Surrogate-model predictions for possibly hypothetical materials (not calculations):

Q: What does ML-r²SCAN give for OsBeGe (#107)?
A: The estimated least direct gap with spin-orbit coupling is 1.26 eV.

Task: estimate the ML-r²SCAN result for MgGa$_2$RePd$_8$Pt (#12).
Answer: sunlight absorbed by an opaque piece 35.5 %

Q: What does ML-r²SCAN give for Al$_9$ZnGaFe$_3$Ni$_6$ (#111)?
A: The permittivity at 633 nm (ε1) is 1.2.

Q: What does ML-r2SCAN+rVV10 with HSE06 band edges give for a fcc Cu(100) contact to rhombohedral CsICl$_2$(01-12) (remark: this method failed a lab check)?
A: The hole barrier is 1.70 eV.

Q: What does ML-r²SCAN give for Nb$_2$Ni$_3$Si (#166)?
A: The interband ε2 (1.5 eV) is 31.8.

Q: What does ML-r2SCAN with HSE06 band edges give for Si(001) contacted by VPd$_3$ (remark: this method failed a lab check)?
A: The hole barrier is 0.50 eV.

Q: What does ML-r2SCAN+rVV10 shifted to the HSE06 gap give for Li$_2$ReBr$_6$ (#148)?
A: The refractive index at long wavelengths is 2.10.

Q: What does ML-r²SCAN give for Sr2IrCuSb4 (Amm2)?
A: The formation energy with spin-orbit coupling is -0.63 eV/atom.